Approximate values: calculated results with some random noise added.

Question: For an interfacial S_Ge or S_Si defect in the Si₀.₇₅Ge₀.₂₅/Si(001) heterostructure (0.84×10¹⁴ atoms/cm²) (remark: the alloy is an ordered stand-in), what is the segregation energy from bulk Si₀.₇₅Ge₀.₂₅ in approximate r2SCAN? Answer: 0.02 eV.
Modelling Ni solute in Rh at 450 K with approximate r2SCAN, one finds that the grain boundary segregation free energy is about -0.05 eV.
[approximate HSE06] The pair binding energy (P_Si• + Hᵢ′ ⇌ (P_Si–Hᵢ)×, > 0 is attractive) for the P_Si–Hᵢ center in 3C-SiC is about 0.6 eV.
The approximate HSE06 value of the segregation energy from bulk GaN for substitutional Si on the Al or Ga site at the AlN/GaN(0001) heterointerface (2.85×10¹⁴ atoms/cm²) is about 0.23 eV.
According to approximate r2SCAN, the migration barrier height along [0 0 1] for diffusion of interstitial antimony in Si₂N₂O (No. 36, orthorhombic, q = -1) equals 1.20 eV.
Going by approximate HSE06, the pair binding energy (neutral defects, > 0 is attractive) for the Mg_Hf–Si_Hf center in HfZrO₄ (No. 7, modeled as an ordered alloy) (remark: the host may rearrange around Mg_Hf–Si_Hf(0); the host may rearrange around Mg_Hf(0)) should be 2.21 eV.
Density functional theory with approximate r2SCAN+rVV10 with HSE06 band edges puts the VBO (BiOCl relative to CH) for CH on BiOCl (remark: this method failed a lab check: barrier for holes) at about -2.90 eV.
For a system consisting of S migration by the vacancy mechanism in Si (Fd-3m, diamond-cubic, on Si's site, paired with a vacancy of Si, charge +1, unpaired electrons: 1) (remark: The lowest form's or the saddle's largest moves, in the smaller cell and then in HSE06, add up to over 0.8 Å, so HSE06's value is less sure), the approximate HSE06 Em (3D) is about 1.3 eV.
Result for the V_Ge–Fᵢ center in zincblende SiGe (modeled as an ordered alloy) (remark: v_Ge–F_i(0) can rearrange into a lower defect; v_Ge–F_i can rearrange into a lower defect; v_Ge(0) can rearrange into a lower defect; F_i can rearrange into a lower defect), approximate HSE06 level, pair binding energy (neutral defects, > 0 is attractive): about 3.2 eV.
Within approximate PBE0, the (0/-1) defect level above the top of the valence band for the Ti_Al defect in w-AlN comes to about 5.31 eV.
[approximate HSE06] The dopant energy on the Ga lattice site in the second In₀.₅Ga₀.₅As atomic layer from the interface, relative to the primary interface site for Ge in place of Ga or In at the interface of In0.5Ga0.5As on InP(001) (1.43×10¹⁴ per cm²) is about 0.1 eV.
With the approximate r2SCAN functional, the grain boundary segregation free energy for Zn-doped hcp-Co at 400 K works out to about 0.16 eV.
With exchange and correlation described by approximate r2SCAN+rVV10, the W_sep for hexagonal BaAgP(0001)/wurtzite-stannite Cu₂HgSiSe₄(010) is 0.6 J m-2.
Our approximate r2SCAN+rVV10 with HSE06 band edges estimate of the CBO (Bi₂Te₃ relative to Bi₂In₄S₉) for rhombohedral Bi₂Te₃(0001) on a monoclinic Bi₂In₄S₉(001) substrate is -1.18 eV.
The predicted energy of the highest-lying transition state in which the impurity atom moves for diffusion of the Ge_Zr-V_Zr complex in ZrO₂ (No. 14, monoclinic, q = -4), using approximate r2SCAN, is 2.22 eV.
Applied to a Σ = 7 (123) iridium grain boundary with one chlorine solute atom on its most confined substitutional site, approximate r2SCAN (Ansatz, on a learned potential's structure, mesh ang: 32, spin orbit: True) gives the segregation energy normalised per defect as -1.6 eV.
Estimated (+2/+1) defect level above the top of the valence band for As on N's site next to As on N's site in wurtzite GaN (P63mc) (approximate HSE06): about 1.01 eV.
Here the Schottky barrier height for electrons for Ir(001)/Hf-terminated SrHfO₃(101) is given by approximate r2SCAN+rVV10 with HSE06 band edges as about 3.42 eV.
